cubic Laves phase YPt<sub>2</sub>(111) deposited on tetragonal SnO<sub>2</sub>(100); ML-r2SCAN+rVV10 with HSE06 band edges (remark: this method failed a lab check); electron barrier: -0.55 eV
cubic TiN(100) deposited on trigonal La<sub>2</sub>O<sub>2</sub>S(0001), fit 3; ML-r2SCAN+rVV10 with HSE06 band edges (remark: this method failed a lab check); electron barrier: 0.78 eV
bcc Mo(110) deposited on cubic BP(110); ML-r2SCAN+rVV10 with HSE06 band edges (remark: this method failed a lab check); electron barrier: 1.07 eV
rhombohedral PdCoO<sub>2</sub>(01-12) deposited on M'-GdTaO<sub>4</sub>(010); ML-r2SCAN+rVV10 with HSE06 band edges (remark: this method failed a lab check; 4f levels left out); electron barrier: 1.86 eV
1T-PtTe<sub>2</sub>(0001) deposited on 6H SiC(0001)B; ML-r2SCAN+rVV10 with HSE06 band edges (remark: this method failed a lab check); electron barrier: 1.70 eV
fcc Pt(111) deposited on TiO<sub>2</sub>(101) (P4<sub>2</sub>/mnm); ML-r2SCAN+rVV10 with HSE06 band edges (remark: this method failed a lab check); electron barrier: 1.06 eV
tetragonal NbAs(103) deposited on trigonal AlPO<sub>4</sub>(10-10), fit 2; ML-r2SCAN+rVV10 with HSE06 band edges (remark: this method failed a lab check); electron barrier: 1.36 eV
tetragonal NbAs(103) deposited on rock-salt MgO(100), fit 2; ML-r2SCAN+rVV10 with HSE06 band edges (remark: this method failed a lab check); electron barrier: 4.50 eV
tetragonal Ta<sub>2</sub>Si(101) deposited on cubic SnTe(110); ML-r2SCAN+rVV10 with HSE06 band edges (remark: this method failed a lab check); electron barrier: 0.35 eV
orthorhombic Cu<sub>3</sub>Sn(100) deposited on cubic GaN(110); ML-r2SCAN+rVV10 with HSE06 band edges (remark: this method failed a lab check); electron barrier: 0.97 eV
rhombohedral Y<sub>2</sub>C(0001) deposited on cubic HfO<sub>2</sub>(110); ML-r2SCAN+rVV10 with HSE06 band edges (remark: this method failed a lab check); electron barrier: 0.61 eV
Fm-3m Pt(111) on P4mm BaTiO3(110); ML-r2SCAN+rVV10 with HSE06 band edges (remark: this method failed a lab check); electron barrier: 0.51 eV